Estimates, from a fitted model

# ML-estimated enthalpy of formation [eV atom⁻¹]; ML-estimated mean atomic volume [Å³]; ML-estimated bulk modulus B [gigapascals]; ML-estimated fusion temperature [K]; ML-estimated thermal conductivity [W/(m K)]
Cd<sub>0.97</sub>Al<sub>0.03</sub>Cr<sub>2</sub>Se<sub>3.88</sub> (cadmium aluminum chromium selenide) is -0.73 22.1 80 1500 2.91
monoclinic TbNi₈Ge₃ (space group C2/c, #15) is -0.43 12.92 163 1500 12.0
ZrAgF<sub>5</sub> (zirconium silver fluoride) is -3.17 13.38 47.7 830 0.86
intermetallic Ni<sub>2</sub>Sn (space group #62) is -0.23 13.59 155 1300 27.2
SrMnB<sub>2</sub>O<sub>5</sub> is -2.78 11.54 86 1400 2.77
ScClO is -3.34 17.89 42.5 1800 8.3
NaHg<sub>2</sub>GaF<sub>6</sub> (sodium mercury gallium fluoride) is -2.25 14.48 49.7 780 1.17
NdO<sub>2</sub> (neodymium oxide) is -3.24 13.93 156 2400 4.62